Estimated by a model fitted to DFT

Task: estimate the ML-predicted HSE06 result for a C_Hf substitution next to Ca at a Hf site in monoclinic HfO2 in P21/c.
Answer: binding energy (positive if they attract) (C_Hf(-2) + Ca_Hf(-2) → C_Hf–Ca_Hf(-4)) -0.17 eV